Ra5Nb4O15 (P-3m1, No. 164); ML-r2SCAN; electron polaron mass 3.19 m_e
MnFeIn2O6 (P-1, No. 2); ML-r2SCAN+U; largest atomic moment 3.82 μB
Na6La6Ti12Pd3Au11 (R3m, No. 160); ML-r2SCAN; unscreened plasma energy of free electrons 1.71 eV
Ca6Hf6Ga3N4 (F-43m); ML-r2SCAN; reflectance (450 nm) 44.2 %